Surrogate-model predictions

Task: estimate the surrogate r²SCAN+rVV10 result for a Pm-3m Ba3SnO (111)/P63/mmc Co (0001) junction.
Answer: interface separation energy 2.29 J m⁻²

Task: estimate the surrogate r²SCAN+rVV10 result for an Im-3m Mo (110)/Pm-3n V3Ge (110) junction.
Answer: interface separation energy 5.4 J m⁻²

Task: estimate the surrogate r²SCAN+rVV10 result for a P-3m1 MgO2H2 (0001)/Cmcm DyCl3 (001) junction.
Answer: interface separation energy 0.19 J m⁻²

Q: What does surrogate r²SCAN+rVV10 give for P63/mmc Ti2InN(10-10) on Pm-3m CoAl(100)?
A: The interface separation energy is 3.39 J m⁻².

Task: estimate the surrogate r²SCAN+rVV10 result for a P21/c Ca3WO6 (010)/I4mm BaSrTi2O6 (100) [perovskite (110)] junction.
Answer: interface separation energy 1.69 J m⁻²

Task: estimate the surrogate r²SCAN+rVV10 result for P21/c Ca3WO6(010) on P-4m2 Si3Ge(112) [diamond structure (110)].
Answer: interface separation energy 1.92 J m⁻²

Task: estimate the surrogate r²SCAN+rVV10 result for P63/mmc Mg(0001) on F-43m AlAs(111)A (remark: this method failed a lab check: work of separation).
Answer: interface separation energy 1.02 J m⁻²

Q: What does surrogate r²SCAN+rVV10 give for a Fm-3m Rh (100)/P63mc InN (11-20) junction (remark: this method failed a lab check: work of separation)?
A: The interface separation energy is 2.85 J m⁻².

Q: What does surrogate r²SCAN+rVV10 give for a R-3m GeSb2Te4 (0001)/R-3c Ga2O3 (01-12) junction?
A: The interface separation energy is 0.41 J m⁻².

Task: estimate the surrogate r²SCAN+rVV10 result for a R-3m YOF (0001)/Fm-3m SrSe (100) junction.
Answer: interface separation energy 0.32 J m⁻²

Q: What does surrogate r²SCAN+rVV10 give for Pm-3m LaMg(100) on P4/nmm TaMoN(001)?
A: The interface separation energy is 1.81 J m⁻².

Task: estimate the surrogate r²SCAN+rVV10 result for Pm-3m HfRu(110) on Aem2 Bi2TeO5(100) (remark: this method failed a lab check: work of separation).
Answer: interface separation energy 2.69 J m⁻²